Surrogate-model predictions

compound & method & remark & separation work [J m-2] \\
\hline
ZrN (100)/BaSnO3 (100) & estimated r2SCAN+rVV10 & this method failed a lab check: work of separation & 2.62 \\